Estimated by a model fitted to DFT

## CaMoO<sub>4</sub>(001) covered by Sn(100)
estimated r2SCAN+rVV10 results
remark: this method failed a lab check: a work of adhesion's change between two substrates
interfacial cleavage energy: 0.33 J m-2

## cubic ThN(100) on hexagonal Ti<sub>3</sub>Se<sub>4</sub>(10-10)
estimated r2SCAN+rVV10 results
work of separation (WoS): 1.62 J m-2

## orthorhombic W<sub>2</sub>C(010) on orthorhombic NdGaO<sub>3</sub>(110)
estimated r2SCAN+rVV10 results
remark: this method failed a lab check: work of separation
work of separation (WoS): 2.61 J m-2

## rhombohedral NaYS<sub>2</sub>(10-14) on tetragonal Ba<sub>2</sub>SnO<sub>4</sub>(001)
estimated r2SCAN+rVV10 results
work of separation (WoS): 1.19 J m-2